Approximate values from a learned model:

crystal	symmetry	theory	formation enthalpy [eV/atom]
monoclinic Fe₂Ni₅Sn₅	C2/m, #12	ML-r2SCAN	-0.1
cubic MgSe	Fm-3m, #225	ML-HSE06	-1.4
tetragonal GdSiTb₂Te₂	I4/mcm, #140	ML-r²SCAN+rVV10	-1.4
triclinic H₉N₃OSi₈	P-1, #2	ML-r²SCAN+rVV10	-0.4